crystal  space group  theory  incompressibility [GPa]
Cu5Pd2Zn  I4/mmm  ML-r²SCAN  165